Estimates, from a fitted model

Columns: ML-estimated bulk modulus B [gigapascals]; ML-estimated hardness [HV]; ML-estimated heat of formation [eV per atom]; ML-estimated mean atomic volume [Å³]
Si(Mo3S4)2 90 547 -0.76 17.96
MnSi(OH)6 (P42/n) 57 250 -1.67 8.51
MnBr 23 110 -0.84 24.3
Mg2.99Y0.01Sb1.34Bi0.66 41 63 -0.45 26.6
AsNO 39 528 -0.47 14.89
Mg3Ni5 120 460 -0.19 13.58
Eu2S3O12 49 460 -2.24 13.37
Y4Co2P2O5 130 800 -2.72 14.53
YHS2 40 250 -1.56 20.9
BaEu2Cr2Au2O12 78 480 -2.13 14.96
Ti3Si0.6Ge0.4C2 170 370 -0.90 12.08
YIr3 210 742 -0.56 17.31
V3C 220 1200 -0.41 11.18
ScMg2Bi2 44 230 -0.52 27.1
VN0.9062O0.0578 270 1500 -1.17 9.06
Ni(BH4)2 (P4_2nm) 22 220 -0.04 8.43
Al0.02Ge0.98H0.019O1.984 90 1000 -1.96 12.41
GeClO (Pmmn) 17 210 -1.41 21.0
K1.99Cs0.01S5 (P2_12_12_1) 14 90 -0.70 26.7
Na2MgTe2H8O12 51 210 -1.43 9.64
LaMn0.53Ga0.47O3 160 1000 -3.03 12.03
Zn6Mg0.99Ca0.01O8 140 550 -1.95 11.94
Sn2As 54 180 -0.10 25.3
Sr0.02Ca0.98CO3 70 270 -2.53 11.86
Sm1.59Bi0.41Ir2O7 (Fd-3m) 200 1100 -2.04 12.60
cerium monocarbide 90 682 -0.47 18.91
AgI0.15Br0.85 36 17 -0.46 25.4
HoC0.7425N0.2475 (Fm-3m) 140 1100 -0.94 15.65
Mn4V2O9 110 626 -2.26 12.00
Cd2Tl2O3 (P4_32_12) 43 190 -0.94 18.39
Sm2AlC 75 450 -0.48 22.2
Zn2Rh (P6_3/mmc) 130 380 -0.40 14.22